Surrogate-model predictions

Formula, Functional, Remark, Work of separation [J/m²]
I-42d CuAlS2(110) on P2/c InTaO4(110), ML-predicted r2SCAN+rVV10, -, 1.46
cubic YIr₂ (100)/orthorhombic Ta₃I₇ (001) junction, ML-predicted r2SCAN+rVV10, this method failed a lab check: work of separation, 0.95
C49 zirconium disilicide (021)/monoclinic bismuth oxide (101̄) junction, ML-predicted r2SCAN+rVV10, this method failed a lab check: work of separation, 0.81
CsCl-type HoHg (110)/tetragonal tungsten trioxide (001) junction, ML-predicted r2SCAN+rVV10, this method failed a lab check: work of separation, 2.41
P63/m Nb3Se4(10-10) on Im-3m Fe(110), ML-predicted r2SCAN+rVV10, -, 1.99
trigonal IrGe₄ (0001)/cubic gallium nitride (100) junction, ML-predicted r2SCAN+rVV10, this method failed a lab check: work of separation, 3.21
tetragonal tantalum arsenide (103)/cubic rubidium selenide (110) junction, ML-predicted r2SCAN+rVV10, this method failed a lab check: work of separation, 0.68
cubic TmMg (110)/tetragonal Ti₅Te₄ (110) junction, ML-predicted r2SCAN+rVV10, -, 1.55
cubic LaPd₃ (111)/cubic PtAl (111) junction, ML-predicted r2SCAN+rVV10, -, 3.08
tetragonal silver hexafluorotantalate (110)/tetragonal scandium vanadate (101) junction, ML-predicted r2SCAN+rVV10, -, 0.55
β-Mo₂N (100)/tetragonal iron platinum (001) junction, ML-predicted r2SCAN+rVV10, -, 4.14
orthorhombic Ta₅B₆ (010)/orthorhombic Ca₃SiO (001) junction, ML-predicted r2SCAN+rVV10, this method failed a lab check: work of separation, 1.76
tetragonal tin (100)/tetragonal tantalum phosphide (101) junction, ML-predicted r2SCAN+rVV10, -, 2
rhombohedral gallium fluoride (011̄2)/tetragonal manganese dioxide (100) junction, ML-predicted r2SCAN+rVV10, -, 1.15
cubic SrTl (100)/fcc palladium (110) junction, ML-predicted r2SCAN+rVV10, -, 3.47
Pnma Co2Si(101) on Im-3m V(111), ML-predicted r2SCAN+rVV10, -, 5.27
AlB2-type yttrium disilicide (101̄1)/cubic LaZn (100) junction, ML-predicted r2SCAN+rVV10, -, 2.22
cubic ruthenium aluminide (100)/silicon carbide (110) [F4̄3m] junction, ML-predicted r2SCAN+rVV10, this method failed a lab check: work of separation, 5.11
I4/mmm In(101) on P-1 Nb2Se9(010), ML-predicted r2SCAN+rVV10, this method failed a lab check: work of separation, 0.59
cubic AuZn (111)/orthorhombic SrSn (010) junction, ML-predicted r2SCAN+rVV10, -, 1.61
orthorhombic indium monosulfide (100)/tetragonal zinc germanium arsenide (110) junction, ML-predicted r2SCAN+rVV10, -, 0.74
cubic MgAu (100)/rhombohedral magnesium cyanamide (011̄2) junction, ML-predicted r2SCAN+rVV10, this method failed a lab check: work of separation, 0.92
A15 trichromium silicide (111)/orthorhombic zinc orthostannate (101) [spinel (111)] junction, ML-predicted r2SCAN+rVV10, this method failed a lab check: work of separation, 3.22
cubic dititanium carbide (111)/cubic ruthenium aluminide (100) junction, ML-predicted r2SCAN+rVV10, -, 6.12
zinc (0001)/dimolybdenum carbide (110) (ζ-Fe2N type), ML-predicted r2SCAN+rVV10, "this method has passed no lab check, and failed one on pairs that react", 3.14
ε-ZnO₂H₂ (101)/ferroelectric orthorhombic hafnium oxide (100) junction, ML-predicted r2SCAN+rVV10, -, 1.4
monoclinic cobalt monogermanide (110)/monoclinic Pd₇Se₂ (001) junction, ML-predicted r2SCAN+rVV10, -, 2.87
orthorhombic palladium monogermanide (101)/tetragonal InGaAs₂ (112) [zincblende (110)] junction, ML-predicted r2SCAN+rVV10, this method failed a lab check: work of separation, 1.17
cubic indium phosphide (111)B/hexagonal BaAgSb (0001) junction, ML-predicted r2SCAN+rVV10, -, 1.15
α-Al (110)/tetragonal V₈N (100) junction, ML-predicted r2SCAN+rVV10, -, 3.87
Fm-3m Ir(111) on P6/mmm LaZn5(0001), ML-predicted r2SCAN+rVV10, -, 4.34
lanthanum (001)/thorium dioxide (111) (fluorite type), ML-predicted r2SCAN+rVV10, this method failed a lab check: a work of adhesion's change between two substrates, 1.28